Q: What does ML-r²SCAN give for the Ca_In + In_Ca antisite pair in Ca5Zn4In intermetallic [P4/mmm] (charge: 0)?
A: The formation energy of a close antisite pair is 0.80 eV.

Task: estimate the ML-r²SCAN+rVV10 result for Si0.63W0.2B0.17O0.766N0.899 glass (remark: a learned potential made the glass).
Answer: mass density ρm 4.09 g/cm^3

Q: What does ML-r²SCAN with HSE06's shift give for amorphous Hf59Y41 oxide (remark: a learned potential made the glass; this method failed a lab check)?
A: The predicted Tauc gap energy ET is 5.49 eV.

Q: What does ML-r²SCAN+rVV10 with HSE06 band edges give for a GaSb(111)B/ScTaO4(010) heterostructure?
A: The Ev(GaSb) - Ev(ScTaO4) is 4.54 eV.

Q: What does ML-r²SCAN give for CaPd5As2 (calcium palladium arsenide) [Immm]?
A: The Drude plasma frequency is 3.36 eV.

Q: What does ML-r²SCAN+rVV10 give for 41Nb2O5·36La2O3·23Al2O3 glass (remark: a learned potential made the glass)?
A: The ΔE_form is -3.31 eV atom⁻¹.

Task: estimate the ML-r²SCAN+rVV10 with HSE06 band edges result for I-42d CuGaSe2(110) on P3121 BeF2(10-10).
Answer: Ev(CuGaSe2) - Ev(BeF2) 6.25 eV

Q: What does ML-r²SCAN+rVV10 give for 93.9HfO2·2Sc2O3·4.1TeO2 glass (remark: a learned potential made the glass)?
A: The mass density ρm is 9.16 g/cm^3.

Q: What does ML-r²SCAN+rVV10 give for Ru(0001) on WSi2(110) (molybdenum disilicide structure) (remark: this method failed a lab check)?
A: The work of interfacial separation per unit area is 5.19 J/m2.

Task: estimate the ML-r²SCAN+rVV10 result for amorphous Sb47Sn6Se47 (remark: a learned potential made the glass).
Answer: ΔE_form -0.13 eV atom⁻¹

Task: estimate the ML-r²SCAN result for an amorphous SiO2/HfO2 gate stack with 50% Ga–50% Na oxide dipole layer (remark: a learned potential made the glass; this method failed a lab check; the HfO2 is largely crystalline).
Answer: change in threshold voltage -0.855 V

Q: What does ML-r²SCAN give for YIn on Si(001), with segregated Pt?
A: The areal energy density of the interface is -0.37 J/m2.

Task: estimate the ML-r²SCAN+rVV10 result for a (100)-oriented surface of rubidium tetrachlorocadmate (Rb2CdCl4) [Pnma].
Answer: surface energy γ 0.23 J/m2

Task: estimate the ML-HSE06+SOC result for the GaAs1−xPx (x = 0.5625)/In0.1875Al0.8125As0.75Sb0.25 heterojunction, coherently strained to (110)-oriented InP (remark: this method failed a lab check).
Answer: Ec(In0.1875Al0.8125As0.75Sb0.25) - Ec(GaAs0.4375P0.5625) 0.68 eV

Q: What does ML-r²SCAN+rVV10 give for 46.1HfO2·21.2Al2O3·32.7SiO2 glass (remark: a learned potential made the glass)?
A: The ΔE_form is -3.32 eV atom⁻¹.

Q: What does ML-r²SCAN give for a (111)-oriented surface of CuSc2Te4 (copper scandium telluride) [Fd-3m]?
A: The surface energy γ is 0.49 J/m2.

Task: estimate the ML-r²SCAN+rVV10 result for a K2Sb3Te6(20-1) slab [C2/m].
Answer: surface energy γ 0.26 J/m2

Task: estimate the ML-r²SCAN result for a (114)-oriented surface of Cu2CdHfS4 (copper cadmium hafnium sulfide) [I-4].
Answer: VBM depth below vacuum 5.40 eV

Q: What does ML-DD-r²SCANH with spin-orbit coupling give for KHfF5 (potassium hafnium fluoride) [Imma]?
A: The predicted band gap Eg is 11.26 eV.

Task: estimate the ML-r²SCAN with HSE06 band edges result for a H self-interstitial (H_i) in C11H15LaO10 [P-3m1] (defect formation energy minimized over growth conditions) (remark: further charges may be stable).
Answer: energy of defect formation with the Fermi level at the gap centre 1.38 eV

Q: What does ML-PBEsol give for a PdSeS(20-1) slab [C2/m]?
A: The work function φ is 5.22 eV.

Task: estimate the ML-r²SCAN+rVV10 result for 73.4GeO2·26.6Ga2O3 glass (remark: a learned potential made the glass).
Answer: mass density ρm 4.39 g/cm^3

Q: What does ML-r²SCAN give for Fe2Rh3Ir2 [P-1]?
A: The bulk modulus is 255 GPa.

Task: estimate the ML-HSEsol result for Li4Ca2In2O7 (lithium calcium indium oxide) [P-1].
Answer: static dielectric constant κ 13.3